{"compound": "FeP4", "space_group": "#15", "system": "interstitial C", "method": "an ML model of the study of a defect (r2SCAN, against HSE06's band edges)", "remark": "further charges may be stable", "defect's formation energy in mid-gap, under the growth that favours it [eV]": 3.9}
{"compound": "I8In4KLa", "space_group": "#82", "system": "interstitial Br", "method": "an ML model of the study of a defect (r2SCAN+rVV10, against HSE06's band edges)", "remark": "further charges may be stable", "defect's formation energy in mid-gap, under the growth that favours it [eV]": 0.9}
{"compound": "CsC2", "space_group": "P43212", "system": "B on C's site", "method": "an ML model of the study of a defect (r2SCAN, against HSE06's band edges)", "remark": "further charges may be stable", "defect's formation energy in mid-gap, under the growth that favours it [eV]": 1.4}
{"compound": "As8S9", "space_group": "#13", "system": "S self-interstitial", "method": "an ML model of the study of a defect (r2SCAN+rVV10, against HSE06's band edges)", "remark": "further charges may be stable", "defect's formation energy in mid-gap, under the growth that favours it [eV]": 0.7}
{"compound": "La3MoS6", "space_group": "P21/c", "system": "interstitial S, in the growth that favours it most", "method": "ML-r2SCAN+rVV10 with HSE06 band edges", "remark": "further charges may be stable", "formation energy with Fermi level in mid gap [eV]": 1.2}
{"compound": "Ga6O11Ra2", "space_group": "#58", "system": "Ra vacancy, growth conditions giving the lowest defect formation energy", "method": "ML-r2SCAN with HSE06 band edges", "remark": "further charges may be stable", "formation energy with Fermi level in mid gap [eV]": 2.1}
{"compound": "As2HgLi4", "space_group": "#166", "system": "Hg-site Sb", "method": "an ML model of the study of a defect (r2SCAN, against HSE06's band edges)", "remark": "further charges may be stable", "defect's formation energy in mid-gap, under the growth that favours it [eV]": 1.3}
{"compound": "CaMg2Se3", "space_group": "#164", "system": "Mg vacancy, growth conditions giving the lowest defect formation energy", "method": "ML-r2SCAN+rVV10 with HSE06 band edges", "remark": "further charges may be stable", "formation energy with Fermi level in mid gap [eV]": 0.2}
{"compound": "P2Zn", "space_group": "#14", "system": "P-site Ge, growth conditions giving the lowest defect formation energy", "method": "ML-r2SCAN with HSE06 band edges", "remark": "further charges may be stable", "formation energy with Fermi level in mid gap [eV]": 0.9}
{"compound": "Au2Se4SnSr", "space_group": "#23", "system": "Sr-site Li, growth conditions giving the lowest defect formation energy", "method": "ML-r2SCAN+rVV10 with HSE06 band edges", "remark": "further charges may be stable", "formation energy with Fermi level in mid gap [eV]": -0.1}
{"compound": "CdHg2Te4Zn", "space_group": "#121", "system": "Zn vacancy, growth conditions giving the lowest defect formation energy", "method": "ML-r2SCAN+rVV10 with HSE06 band edges", "remark": "further charges may be stable", "formation energy with Fermi level in mid gap [eV]": 0.9}
{"compound": "Ag3S2SbSe2", "space_group": "#5", "system": "interstitial H, growth conditions giving the lowest defect formation energy", "method": "ML-r2SCAN+rVV10 with HSE06 band edges", "remark": "further charges may be stable", "formation energy with Fermi level in mid gap [eV]": 1.0}
{"compound": "AsBePSi", "space_group": "#24", "system": "As-site Mo, growth conditions giving the lowest defect formation energy", "method": "ML-r2SCAN with HSE06 band edges", "remark": "further charges may be stable", "formation energy with Fermi level in mid gap [eV]": 3.0}
{"compound": "Mo2N5Y", "space_group": "#62", "system": "Y vacancy, growth conditions giving the lowest defect formation energy", "method": "ML-r2SCAN with HSE06 band edges", "remark": "further charges may be stable", "formation energy with Fermi level in mid gap [eV]": 5.2}
{"compound": "OPTbZn", "space_group": "#166", "system": "Zn-site In, growth conditions giving the lowest defect formation energy", "method": "ML-r2SCAN with HSE06 band edges", "remark": "further charges may be stable", "formation energy with Fermi level in mid gap [eV]": 1.2}
{"compound": "Mg3ZnO4", "space_group": "Pm-3m", "system": "Ba on O's site, in the growth that favours it most", "method": "ML-r2SCAN with HSE06 band edges", "remark": "further charges may be stable", "formation energy with Fermi level in mid gap [eV]": 8.0}
{"compound": "ordered Ge0.5Si0.5", "space_group": "#216", "system": "Si-site N, growth conditions giving the lowest defect formation energy", "method": "ML-r2SCAN with HSE06 band edges", "remark": "further charges may be stable", "formation energy with Fermi level in mid gap [eV]": 3.9}
{"compound": "Ga2O3", "space_group": "#12", "system": "interstitial H", "method": "an ML model of the study of a defect (r2SCAN, against HSE06's band edges)", "remark": "further charges may be stable", "defect's formation energy in mid-gap, under the growth that favours it [eV]": 0.0}
{"compound": "Ag2Al2SeTe3", "space_group": "#5", "system": "Ag-site Sr, growth conditions giving the lowest defect formation energy", "method": "ML-r2SCAN+rVV10 with HSE06 band edges", "remark": "further charges may be stable", "formation energy with Fermi level in mid gap [eV]": 1.8}
{"compound": "Sb8Te9O3", "space_group": "P3112", "system": "Ge on Sb's site, in the growth that favours it most", "method": "ML-r2SCAN+rVV10 with HSE06 band edges", "remark": "further charges may be stable", "formation energy with Fermi level in mid gap [eV]": 0.4}
{"compound": "Nd2Ta2O7Cl2", "space_group": "C2/m", "system": "Nd vacancy, in the growth that favours it most", "method": "ML-r2SCAN with HSE06 band edges", "remark": "further charges may be stable", "formation energy with Fermi level in mid gap [eV]": 2.8}
{"compound": "InO6PaRa2", "space_group": "#58", "system": "interstitial H", "method": "an ML model of the study of a defect (r2SCAN, against HSE06's band edges)", "remark": "further charges may be stable", "defect's formation energy in mid-gap, under the growth that favours it [eV]": 1.0}
{"compound": "Cd3SeS2", "space_group": "Fdd2", "system": "Li on Cd's site, in the growth that favours it most", "method": "ML-r2SCAN+rVV10 with HSE06 band edges", "remark": "further charges may be stable", "formation energy with Fermi level in mid gap [eV]": 0.5}
{"compound": "CuFeO2", "space_group": "P63/mmc", "system": "O vacancy, in the growth that favours it most", "method": "ML-r2SCAN with HSE06 band edges", "remark": "further charges may be stable", "formation energy with Fermi level in mid gap [eV]": 2.7}
{"compound": "CsDyS2", "space_group": "R-3m", "system": "interstitial Dy, in the growth that favours it most", "method": "ML-r2SCAN+rVV10 with HSE06 band edges", "remark": "further charges may be stable", "formation energy with Fermi level in mid gap [eV]": 1.5}
{"compound": "P2Se6Sn2", "space_group": "#14", "system": "interstitial H, growth conditions giving the lowest defect formation energy", "method": "ML-r2SCAN+rVV10 with HSE06 band edges", "remark": "further charges may be stable", "formation energy with Fermi level in mid gap [eV]": 1.3}
{"compound": "double perovskite GeLa2MgO6", "system": "Ge-site Sb, growth conditions giving the lowest defect formation energy", "method": "ML-r2SCAN with HSE06 band edges", "remark": "further charges may be stable", "formation energy with Fermi level in mid gap [eV]": 0.1}
{"compound": "NaO5V2", "space_group": "#59", "system": "Na on the vanadium site, growth conditions giving the lowest defect formation energy", "method": "ML-r2SCAN with HSE06 band edges", "remark": "further charges may be stable", "formation energy with Fermi level in mid gap [eV]": 3.1}
{"compound": "SbSe2", "space_group": "C2/m", "system": "Cl on Se's site, in the growth that favours it most", "method": "ML-r2SCAN+rVV10 with HSE06 band edges", "remark": "further charges may be stable", "formation energy with Fermi level in mid gap [eV]": 0.5}
{"compound": "Al4O7Sn", "space_group": "#31", "system": "O-site Br, growth conditions giving the lowest defect formation energy", "method": "ML-r2SCAN with HSE06 band edges", "remark": "further charges may be stable", "formation energy with Fermi level in mid gap [eV]": 1.5}
{"compound": "BeCdS4Si", "space_group": "#82", "system": "Cd vacancy, growth conditions giving the lowest defect formation energy", "method": "ML-r2SCAN+rVV10 with HSE06 band edges", "remark": "further charges may be stable", "formation energy with Fermi level in mid gap [eV]": 0.8}
{"compound": "MgNpO6Ra2", "space_group": "#225", "system": "Ra vacancy, growth conditions giving the lowest defect formation energy", "method": "ML-r2SCAN with HSE06 band edges", "remark": "further charges may be stable", "formation energy with Fermi level in mid gap [eV]": 1.9}